Machine-learning estimates

We ran ML-r2SCAN on iodine in platinum at 600 K and found that its segregation free energy at grain boundaries (ΔF_seg) is -1.03 eV. When sulfur in tungsten at 600 K is calculated with ML-r2SCAN, the segregation free energy at grain boundaries (ΔF_seg) is -2.93 eV. When zirconium in aluminum at 900 K is calculated with ML-r2SCAN, the segregation free energy at grain boundaries (ΔF_seg) is -0.42 eV. When potassium in titanium at 450 K is calculated with ML-r2SCAN, the segregation free energy at grain boundaries (ΔF_seg) is -0.56 eV.